Machine-learning estimates, not calculations

compound	space group	system	method	result
wurtzite ZnO	P63mc	Zr on Zn's site next to a vacancy of O	ML-HSE06	association energy ((Zr(Zn)-V(O)) (q = +2) from Zr(Zn) (q = +2) + V(O) (q = 0), energy released on pairing) -0.3 eV
beta-Si3N4	P63/m	Be(Si)-V(Si)	ML-predicted HSE06	association energy ((Be(Si)-V(Si)) (q = -4) from Be(Si) (q = -2) + V(Si) (q = -2), energy released on pairing) -1.3 eV
hexagonal BN	-	Ga(B)-Lu(B)	ML-predicted HSE06	association energy ((Ga(B)-Lu(B)) (q = 0) from Ga(B) (q = 0) + Lu(B) (q = 0), energy released on pairing) 0.12 eV
monoclinic ZrO2	P21/c	Si on Zr's site next to interstitial Cu	ML-HSE06	association energy ((Si(Zr)-Cu(i)) (q = +3) from Si(Zr) (q = +1) + Cu(i) (q = +2), energy released on pairing) 0.85 eV
Ga1 N1	-	Mn(Ga)-Cu(i)	surrogate HSE06	association energy ((Mn(Ga)-Cu(i)) (q = +1) from Mn(Ga) (q = 0) + Cu(i) (q = +1), energy released on pairing) 0.84 eV
C	Fd-3m	K(C)-Cl(i)	ML-HSE06	association energy (neutral pair from neutral constituents, energy released on pairing) 5.22 eV
Si	-	Se(Si)-Na(i)	ML-predicted HSE06	association energy ((Se(Si)-Na(i)) (q = 0) from Se(Si) (q = 0) + Na(i) (q = +1) + e⁻, energy released on pairing) 0.57 eV
In1 P1	-	Ta(In)-W(In)	estimated HSE06	association energy (neutral pair from neutral constituents, energy released on pairing) 0.37 eV